## Pd₂B on Si(110), with interfacial Au
ML-r2SCAN meta-GGA results
interfacial energy γ: 0.2 J/m^2

## NbIr on In2AsP(001)
ML-r2SCAN meta-GGA results
interfacial energy γ: 0.7 J/m^2